{"formula": "scandium yttrium silicon lanthanum oxide glass (Sc0.69Y0.13Si0.1La0.08O1.55)", "xc": "ML-r²SCAN+rVV10", "remark": "a learned potential made the glass", "density ρ [g/cm3]": 4.20}
{"formula": "monoclinic CaLaCu2", "sg": "P21/m", "case": "neutral missing La atom (VLa), La-rich", "xc": "ML-DFT-r2SCAN", "defect formation enthalpy ΔHf [eV]": 2.11}
{"formula": "ZrC/InAlP2 (001) metal-semiconductor junction", "xc": "ML-DFT-r2SCAN", "interface energy per unit area [J m-2]": 0.15}
{"formula": "Rh (111)–α-In2Se3 monolayer (tetrahedral In down) interface", "xc": "ML-r²SCAN+rVV10 with HSE06 band edges", "remark": "this method failed a lab check", "n-type barrier height [eV]": 0.47}